ML estimates

cubic Li3Dy2Fe5Ni10 (Fm-3m, No. 225)
functional: ML-DFT-r2SCAN
remark: 4f levels left out
estimated band gap: 0.00 eV

monoclinic Mg8Pd2Zn (C2/m, No. 12)
functional: ML-DFT-r2SCAN
plasma frequency: 5.98 eV

(001)-oriented monoclinic Pr2AgAu surface (P2_1/m, No. 11)
functional: ML-DFT-r2SCAN
work function: 2.61 eV

(111)-oriented tetragonal LuBi2O4At surface (P4/mmm, No. 123)
functional: ML-DFT-r2SCAN
ionization energy: 5.16 eV

triclinic C16Tl28N2O10PtS4 (P-1, No. 2)
functional: ML-r2SCAN+rVV10
hole mass: 1.42 m_e

trigonal ScSnS3 (P-31m, No. 162)
functional: ML-r2SCAN+rVV10
hole mass: 0.90 m_e

amorphous Hf83Zr10Ge7 oxide
functional: ML-r2SCAN+rVV10
remark: a learned potential made the glass
density: 8.78 g/cm³

Hf2Co2Ni5 (Cmce)
functional: ML-DFT-HSE06
estimated band gap: 0.00 eV